# ML estimates for known or invented materials

ML-r2SCAN gives ZnFe2F8 [P21/c] a hole Fröhlich parameter α<sub>h</sub> of 9.
ML-r2SCAN+rVV10 and r2SCAN gives Zr3TiN4Cl4 [P-42m] a hole Fröhlich parameter α<sub>h</sub> of 2.0.
ML-r2SCAN predicts that CaSi(BO3)2 [R-3] has a hole Fröhlich parameter α<sub>h</sub> of 6.
ML-r2SCAN+rVV10 and r2SCAN gives BaGaAlO4 [P4/nbm] a hole Fröhlich parameter α<sub>h</sub> of 7.
ML-r2SCAN gives magnesium cobalt sulfide [P6<sub>3</sub>mc, no. 186] a hole Fröhlich parameter α<sub>h</sub> of 0.5.
ML-r2SCAN+rVV10 and r2SCAN predicts that CsAlS<sub>2</sub> [R-3m, no. 166] has a hole Fröhlich parameter α<sub>h</sub> of 3.
ML-r2SCAN predicts that SrAg<sub>2</sub>GeTe<sub>2</sub>S<sub>2</sub> [C2, no. 5] has a hole Fröhlich parameter α<sub>h</sub> of 1.3.
ML-r2SCAN predicts that K<sub>9</sub>Gd<sub>2</sub>SiW<sub>3</sub>O<sub>20</sub> [P2<sub>1</sub>/c, no. 14] has a hole Fröhlich parameter α<sub>h</sub> of 7.